Estimates for ideal, clean interfaces

formula & theory & remark & interfacial work of separation [J m⁻²] \\
\hline
P-3m1 TiTe2(0001) on P4/nmm SnO(001) & ML-predicted r2SCAN+rVV10 & this method failed a lab check: work of separation & 0.26 \\
tetragonal Hf$_2$Ge(101) on top of trigonal Er$_2$O$_2$Se(0001) & ML-predicted r2SCAN+rVV10 & this method failed a lab check: work of separation & 1.81 \\